Machine-learning estimates, not calculations

When the Ti-H pair (Ti$_\text{Hf}$–H$_\text{i}$) in monoclinic hafnium(IV) oxide is calculated with ML-estimated HSE (remark: shallow levels aren't counted), the transition level ε(0/+1) measured from the VBM is 3.36 eV.
We ran estimated HSE on C on As's site next to Mn on In's site in CuAu-I ordered InGaAs2 in P-4m2 (an ordered alloy) (remark: shallow levels aren't counted) and found that its transition level ε(−2/−1) measured from the VBM is 0.53 eV.
We ran ML-predicted HSE on the Sr-Ti pair (Sr$_\text{Hf}$–Ti$_\text{Hf}$) in ordered Hf$_{0.5}$Zr$_{0.5}$O$_{2}$ in Pc, no. 7 (an ordered alloy) (remark: shallow levels aren't counted) and found that its transition level ε(−3/−2) measured from the VBM is 4.21 eV.
When the Zn-N pair (Zn$_\text{Zr}$–N$_\text{i}$) in monoclinic zirconium(IV) oxide in P2$_{1}$/c, no. 14 is calculated with ML-estimated HSE (remark: shallow levels aren't counted), the transition level ε(−3/−1) measured from the VBM is 3.2 eV.
We ran ML-estimated HSE on the vacancy-O pair (V$_\text{Ga}$–O$_\text{i}$) in indium gallium zinc oxide in P2/m, no. 10 (an ordered alloy) (remark: shallow levels aren't counted) and found that its transition level ε(−1/+1) measured from the VBM is 1.38 eV.
When the Al-vacancy pair (Al$_\text{O}$–V$_\text{O}$) in sapphire (aluminum(III) oxide) is calculated with surrogate HSE (remark: shallow levels aren't counted), the transition level ε(+1/+2) measured from the VBM is 3.62 eV.
When the Al-Cr pair (Al$_\text{C}$–Cr$_\text{i}$) in 4H-carborundum is calculated with ML-HSE (remark: shallow levels aren't counted), the transition level ε(+2/+3) measured from the VBM is 0.1 eV.
When Ge on Sn's site next to N on O's site in rutile SnO2 in P42/mnm is calculated with surrogate HSE (remark: shallow levels aren't counted), the transition level ε(+2/+3) measured from the VBM is 0.97 eV.